| Compound | Space group | Functional | Result |
|---|---|---|---|
| Ca3AlAs3 | P21/m | ML-r2SCAN and r2SCAN+rVV10 | optical dielectric constant 8.1 |
| TiSnN4O14 | I-43d | ML-HSEsol | optical dielectric constant 2.62 |
| NaNbO3 | Pnma | ML-HSE | optical dielectric constant 4.75 |
| SrMgZnP2 | P21/m | ML-r²SCAN | optical dielectric constant calculated with r2SCAN 8.1 |
| Pd7MnFe6F34 | C2/m | ML-HSE | optical dielectric constant 2.98 |
| GdV(PO4)2 | C2 | ML-HSE | optical dielectric constant 3.16 |
| Ba3Sr2CaO6 | C2/m | ML-r²SCAN | optical dielectric constant 3.77 |
| Sr2CaGa7BO15 | P-1 | ML-HSE | optical dielectric constant 3.00 |
| Cs2ZnSiTeO3 | Cm | ML-r²SCAN | optical dielectric constant calculated with r2SCAN 3.41 |
| Cs2SiAs2 | Ibam | ML-r2SCANh | optical dielectric constant 5.26 |
| ordered Zn0.4Cd0.6Sn2PdO7 | P1 | ML-HSE | optical dielectric constant 4.91 |
| Ac3Gd3Al2S12 | P21 | ML-r²SCAN | optical dielectric constant 6.04 |
| CuF2 | P42/mnm | ML-HSE | optical dielectric constant 2.51 |
| NdSc(PO4)2 | I-4m2 | ML-r²SCAN | optical dielectric constant calculated with r2SCAN 3.36 |
| RbMnZrF7 | Cmcm | ML-r2SCAN+U and HSE06 | optical dielectric constant 2.22 |
| KAs3O8 | P-3 | ML-HSE | optical dielectric constant 2.88 |